formula  symmetry  system  theory  remark  transition level above valence band (0/-1) [eV]
AuLaOTe  No. 129  O self-interstitial (O(i))  ML-DFT-HSE06  further charges may be stable  0.46
BiYLi2SeS3  No. 2  Pb incorporated on the Bi sublattice (Pb(Bi))  ML-r²SCAN+rVV10 with HSE06 band edges  further charges may be stable  0.39
AgK2Sb  No. 63  Ge incorporated on the Sb sublattice (Ge(Sb))  ML-DFT-HSE06  further charges may be stable  1.04
CdAg2SiTeSe3  No. 8  Li incorporated on the Cd sublattice (Li(Cd))  ML-r²SCAN+rVV10 with HSE06 band edges  further charges may be stable  0.06
SnCdCu2Se2S2  No. 5  Y incorporated on the Sn sublattice (Y(Sn))  ML-r²SCAN with HSE06 band edges  further charges may be stable  0.02
gallium(II) selenide (GaSe)  No. 160  F incorporated on the Se sublattice (F(Se))  ML-DFT-HSE06  further charges may be stable  0.86
beryllium selenide (BeSe)  No. 216  As incorporated on the Se sublattice (As(Se))  ML-r²SCAN with HSE06 band edges  further charges may be stable  1.18
AgBaSeF  No. 129  N incorporated on the Se sublattice (N(Se))  ML-r²SCAN with HSE06 band edges  further charges may be stable  1.21
UKO3Br  No. 63  K-on-U antisite defect (K(U))  ML-r²SCAN with HSE06 band edges  further charges may be stable  1.32
Zn4BeTe4S  No. 44  Li incorporated on the Be sublattice (Li(Be))  ML-r²SCAN+rVV10 with HSE06 band edges  further charges may be stable  0.05
Bi8K2Se13  No. 12  Se self-interstitial (Se(i))  ML-r²SCAN with HSE06 band edges  further charges may be stable  0.93
SnZnB2Te3O12  No. 5  B monovacancy (V(B))  ML-r²SCAN with HSE06 band edges  further charges may be stable  1.79